Estimated by a model fitted to DFT

{"compound": "titanium hydride (101) (I4/mmm) on a manganese aluminum (001) (P4/mmm) substrate", "method": "surrogate r2SCAN+rVV10", "work of separation [J/m^2]": 2.9}
{"compound": "Fm-3m TbAs(100) on P-3m1 HfTe2(0001)", "method": "surrogate r2SCAN+rVV10", "work of separation [J/m^2]": 0.42}
{"compound": "Pm-3m LaCd(110) on Pm-3m MgAu(110)", "method": "surrogate r2SCAN+rVV10", "work of separation [J/m^2]": 1.78}
{"compound": "NbGa₃(001) (I4/mmm) on a Cr₅B₃(001) (I4/mcm) substrate", "method": "surrogate r2SCAN+rVV10", "work of separation [J/m^2]": 5.72}
{"compound": "zinc(0001) (P6₃/mmc) on a germanium dioxide (101̄0) (P3₁21) substrate", "method": "surrogate r2SCAN+rVV10", "remark": "this method failed a lab check: work of separation", "work of separation [J/m^2]": 1.79}
{"compound": "Co₂FeAl(110) (Fm3̄m) on a platinum manganese (110) (P4/mmm) substrate", "method": "surrogate r2SCAN+rVV10", "work of separation [J/m^2]": 4.01}
{"compound": "calcium sulfide (100) (Fm3̄m) on an indium(I) iodide (111) (Cmcm) substrate", "method": "surrogate r2SCAN+rVV10", "work of separation [J/m^2]": 0.44}
{"compound": "arsenic telluride (201) (C2/m) on a copper gallium telluride (110) (I4̄2d) substrate", "method": "surrogate r2SCAN+rVV10", "work of separation [J/m^2]": 0.26}
{"compound": "Nb₂₁S₈(100) (I4/m) on a nickel(II) sulfide (112̄0) (R3m) substrate", "method": "surrogate r2SCAN+rVV10", "work of separation [J/m^2]": 2.63}
{"compound": "PtCoO₂(112̄0) (R3̄m) on a PdCoO₂(0001) (R3̄m) substrate", "method": "surrogate r2SCAN+rVV10", "work of separation [J/m^2]": 3.28}
{"compound": "LuIr₂(110) (Fd3̄m) on a LuMg(110) (Pm3̄m) substrate", "method": "surrogate r2SCAN+rVV10", "work of separation [J/m^2]": 4.06}
{"compound": "P4/mmm CuAu(001) on Fm-3m ZrN(100)", "method": "surrogate r2SCAN+rVV10", "work of separation [J/m^2]": 2.44}
{"compound": "LaZn₅(112̄1) (P6/mmm) on a dicalcium silicide (001) (Pnma) substrate", "method": "surrogate r2SCAN+rVV10", "remark": "this method failed a lab check: work of separation", "work of separation [J/m^2]": 1.68}
{"compound": "P63mc CdBr2(0001) on I-42d AgInS2(101)", "method": "surrogate r2SCAN+rVV10", "work of separation [J/m^2]": 0.2}
{"compound": "SrPd₂(111) (Fd3̄m) on a niobium digermanide (0001) (P6₂22) substrate", "method": "surrogate r2SCAN+rVV10", "work of separation [J/m^2]": 2.22}
{"compound": "Pnnm Zr2Se(010) on I41md NbAs(101)", "method": "surrogate r2SCAN+rVV10", "work of separation [J/m^2]": 3.34}
{"compound": "tantalum disilicide (101̄0) (P6₄22) on a platinum(110) (Fm3̄m) substrate", "method": "surrogate r2SCAN+rVV10", "work of separation [J/m^2]": 5.57}
{"compound": "vanadium aluminum carbide (0001) (P6₃/mmc) on a molybdenum disilicide (001) (I4/mmm) substrate", "method": "surrogate r2SCAN+rVV10", "work of separation [J/m^2]": 4.82}
{"compound": "cadmium fluoride (111) (Fm3̄m) on a barium zincate (101̄0) (P3₁21) substrate", "method": "surrogate r2SCAN+rVV10", "work of separation [J/m^2]": 1.25}
{"compound": "zirconia(110) (Fm3̄m) on a gadolinium niobate (010) (C2/c) substrate", "method": "surrogate r2SCAN+rVV10", "work of separation [J/m^2]": 1.31}
{"compound": "ruthenium dioxide (100) (P4₂/mnm) on a PaAs₂(001) (P4/nmm) substrate", "method": "surrogate r2SCAN+rVV10", "work of separation [J/m^2]": 2.96}
{"compound": "Pm-3m Sc3InN(110) on Pm-3m TbHg(100)", "method": "surrogate r2SCAN+rVV10", "work of separation [J/m^2]": 2.61}
{"compound": "strontium stannate (010) (Pnma) on a sodium yttrium sulfide (101̄4) (R3̄m) substrate", "method": "surrogate r2SCAN+rVV10", "work of separation [J/m^2]": 2.04}
{"compound": "zinc(0001) on a ruthenium diboride-structured osmium diboride (110) substrate", "method": "surrogate r2SCAN+rVV10", "remark": "this method has passed no lab check, and failed one on pairs that react", "work of separation [J/m^2]": 1.98}
{"compound": "Ta₂Se(001) (P4/nmm) on a niobium diboride (101̄1) (P6/mmm) substrate", "method": "surrogate r2SCAN+rVV10", "work of separation [J/m^2]": 0.63}
{"compound": "Pt₂Te₃(0001) (R3̄m) on a LaMg₂(111) (Fd3̄m) substrate", "method": "surrogate r2SCAN+rVV10", "work of separation [J/m^2]": 1.55}
{"compound": "Al3Sc(111) on WO2(111) (tugarinovite structure)", "method": "surrogate r2SCAN+rVV10", "remark": "this method has passed no lab check, and failed one on pairs that react", "work of separation [J/m^2]": 1.88}
{"compound": "magnesium(0001) on a fluorite-structured nickel disilicide (110) substrate", "method": "surrogate r2SCAN+rVV10", "remark": "this method has passed no lab check, and failed one on pairs that react", "work of separation [J/m^2]": 1.79}
{"compound": "YZn(100) (Pm3̄m) on an iridium(110) (Fm3̄m) substrate", "method": "surrogate r2SCAN+rVV10", "work of separation [J/m^2]": 4.85}
{"compound": "copper monotelluride (001) (Pmmn) on a Ba₂ZnN₂(001) (I4/mmm) substrate", "method": "surrogate r2SCAN+rVV10", "remark": "this method failed a lab check: work of separation", "work of separation [J/m^2]": 0.74}
{"compound": "ScPt₃(100) (Pm3̄m) on a Co₂AlSi₂(011̄1) (P3̄m1) substrate", "method": "surrogate r2SCAN+rVV10", "work of separation [J/m^2]": 4.4}
{"compound": "Im-3m Li(100) on P4/nmm BaHI(001)", "method": "surrogate r2SCAN+rVV10", "remark": "this method failed a lab check: work of separation", "work of separation [J/m^2]": 0.24}